ML estimates for real and hypothetical materials (not calculations)

[ML-RPBE] (0001) Ge2 La6 Ru1 surface (P-62m): DFT-RPBE adsorption energy E_ads of O = -3.00 eV
[ML-r2SCAN+rVV10] (20-21) Pt3 Sb1 Sn2 surface (P63/mmc): surface energy = 1.23 J/m²
[ML-HSE] (11-22) As2 O7 Si2 surface (P-3), from the bulk band edges: ionization potential = 7.82 eV
[ML-HSE] Al6 Ca6 O31 Zr8 (P21/c), La incorporated on the Zr sublattice (La_Zr) (remark: further charges may be stable): (0/−) thermodynamic transition level above the valence band edge = 0.90 eV
[an ML model of the study of adsorption in HSE06+D4 (starting from r2SCAN's structures)] (11-20) Ga1 Nb1 O3 surface (R-3c): energy of adsorption of fluorine from D4-corrected HSE06 = -1.39 eV
[ML-r²SCAN] (001) H30 Li6 Mn5 Nb4 surface (C2/m): workfunction = 3.53 eV
[ML-r²SCAN] lithium calcium aluminium fluoride (P321): optical permittivity ε_opt = 1.98
[ML-r2SCAN+rVV10] NiGe4As2H8O4 in bilayer form (remark: this method failed a lab check): W_sep = 0.283 J/m²
[ML-r²SCAN] In3 Rh5 (Pbam): enthalpy of formation = -0.31 eV/atom
[ML-r²SCAN] Bi1 O4 Ru1 (P21/c), 300 K: κ_L (isotopically pure) = 3.03 W/(m·K)
[ML-r2SCANh] La4 Lu2 O12 Zn3 (P4/ncc) (remark: without LO-TO splitting): highest phonon wavenumber at q = 0 (without LO–TO splitting) = 655 cm^-1
[ML-r2SCAN+rVV10] Ba(110) on a Ti-terminated TiB2(0001) substrate (remark: this method failed a lab check): ideal work of separation = 1.90 J/m²
[ML-r2SCAN+rVV10 with HSE06 band edges] zirconium trisulphide (P21/m), N incorporated on the S sublattice (N_S), at the allowed chemical potentials that minimize its formation energy (remark: further charges may be stable): midgap formation energy = 2.52 eV
[ML-r2SCAN+rVV10] amorphous Lu0.55Hf0.27Zr0.18O1.72 (remark: a learned potential made the glass): Young modulus = 131 GPa
[ML-r²SCAN] Al1 B4 Ni4 Ta3 (Cc): K_0 = 262 GPa
[ML-r²SCAN] Ca3Pt2In (Immm): unscreened plasma frequency = 4.19 eV